ML estimates

ML-r2SCAN+rVV10 run on Au6In4K [P-6m2] finished: universal anisotropy index = 0.34
ML-r2SCAN run on CuIrZr2 [Amm2] finished: mean sound speed = 2.33 km/s